Ni(BF4)2 (space group C2/c) was studied in ML-HSE06 hybrid DFT, where its predicted bandgap energy equals 6.5 eV.
monoclinic Rb₆SnHg₃C₁₂N₁₄ (space group Cc) was studied in ML-HSE06 hybrid DFT, where its predicted bandgap energy equals 4.0 eV.
Within ML-QSGW, ScTaO4 (space group P2/c) is found to have a predicted bandgap energy of 7.7 eV.
tetragonal beryllium cadmium tin phosphide (BeCdSn₂P₄) (space group I4̄2m) was studied in ML-HSE06 hybrid DFT, where its predicted bandgap energy equals 1.4 eV.
Within ML-HSE06 hybrid DFT, tetragonal barium zirconium arsenide (BaZrAs) (space group P4/nmm) is found to have a predicted bandgap energy of 0.0 eV.
monoclinic CsNaSi₆As₆ (space group P2₁/m) was studied in ML-DD-r²SCANH with spin-orbit coupling, where its predicted bandgap energy equals 2.0 eV.
Within ML-HSE06 hybrid DFT, NiIn64 (space group P-43m) is found to have a predicted bandgap energy of 0.0 eV.
Within ML-HSE06 hybrid DFT, GaAlH4S2BrCl5 (space group P1) is found to have a predicted bandgap energy of 5.5 eV.
rhombohedral thorium antimonide (Th₃Sb₄) (space group R3̄m) was studied in ML-HSE06 hybrid DFT, where its predicted bandgap energy equals 0.0 eV.
Within ML-HSE06 hybrid DFT, rhombohedral manganese aluminum zinc nitride (MnAlZn₄N₅) (space group R3m) is found to have a predicted bandgap energy of 0.7 eV.
triclinic Mg₂Be₃Cu₃Se₆S₂ (space group P1̄) was studied in ML-HSE06 hybrid DFT, where its predicted bandgap energy equals 0.0 eV.
C6H8N10 (space group P21/c) was studied in ML-HSE06 hybrid DFT, where its predicted bandgap energy equals 3.9 eV.
Within an ML model of an optimally tuned hybrid with spin-orbit coupling, tetragonal ZnIn₂GeN₄ (space group I4̄2m) is found to have a predicted bandgap energy of 1.5 eV.
Within ML-GW (G0W0 from r²SCAN), rhombohedral lanthanum molybdenum nitride (LaMoN₃) (space group R3c) is found to have a predicted bandgap energy of 1.8 eV.
Within ML-HSE06 hybrid DFT, monoclinic Si₆SnP₂H₈O₂₃ (space group P2₁/c) is found to have a predicted bandgap energy of 6.4 eV.
tetragonal scandium tungsten oxide (ScW₂O₆) (space group P4₂/mnm) was studied in ML-HSE06 hybrid DFT, where its predicted bandgap energy equals 0.7 eV.